Surrogate-model predictions

According to ML-predicted HSE06 hybrid DFT, Mn on La's site next to Zr on La's site in hexagonal La2O3 (P-3m1) (remark: shallow levels aren't counted) has a transition level below conduction band (0/-1) of 1.49 eV.
According to ML-estimated HSE06 hybrid DFT, Li on B's site next to N on B's site in h-BN (P63/mmc) (remark: shallow levels aren't counted) has a transition level below conduction band (-1/-2) of 1.38 eV.